Task: estimate the ML-r2SCAN+rVV10 with HSE06 band edges result for Tl(0001) bonded to Li3PO4(110).
Answer: n-type Schottky barrier height 4.40 eV